Approximate values from a learned model (not calculations):

[ML-r2SCAN+D3] a-Ge0.07Si0.29As0.19Se0.45 (remark: a learned potential made the glass): estimated energy gap excluding band tails = 1.83 eV
[ML-HSE] a-Si0.45Se0.55 (remark: a learned potential made the glass): estimated energy gap excluding band tails = 2.60 eV
[ML-HSE] amorphous Se59Sc34Ta7 oxide (remark: a learned potential made the glass): estimated E_g (with band tails) = 4.58 eV
[ML-r²SCAN] a-SiTaOxNy (Si:Ta = 74:26, O:N = 63:37) (remark: a learned potential made the glass): estimated E_g (with band tails) = 2.36 eV
[ML-HSE] a-SiYOxNy (Si:Y = 61:39, O:N = 60:40) (remark: a learned potential made the glass): estimated E_g (with band tails) = 4.36 eV
[ML-HSE] amorphous Sr43Si35Ta22 oxynitride with 37% N (remark: a learned potential made the glass): estimated E_g (with band tails) = 3.72 eV
[ML-HSE] a-SiAlOxNy (Si:Al = 53:47, O:N = 65:35) (remark: a learned potential made the glass): estimated E_g (with band tails) = 4.43 eV
[ML-HSE] a-SiAlOxNy (Si:Al = 56:44, O:N = 65:35) (remark: a learned potential made the glass): estimated E_g (with band tails) = 4.47 eV